Machine-learning estimates, not calculations

Task: estimate the ML-predicted r²SCAN+rVV10 result for orthorhombic KAuO₂(010) on rhombohedral B₆As(101̄1).
Answer: work of separation (WoS) 0.35 J m-2

Q: What does ML-predicted r²SCAN+rVV10 give for orthorhombic Ti₃B₄(001) on orthorhombic Zr₃AlN(021)?
A: The work of separation (WoS) is 3.18 J m-2.